Within ML-HSE06, Mg3AlGa2P5 (P63/mcm, #193) is found to have an electronic contribution to the dielectric constant of 9.3.

LaC6N9 (Cmcm) was studied in ML-r2SCAN and r2SCAN+rVV10, where its electronic contribution to the dielectric constant equals 3.00.

Within ML-HSE06, Mg3Ta2Mn2W4O17 (P1, #1) is found to have an electronic contribution to the dielectric constant of 5.01.

Within ML-r²SCAN, Ca2BeHf2O7 (P-421m, #113) is found to have an electronic contribution to the dielectric constant of 3.76.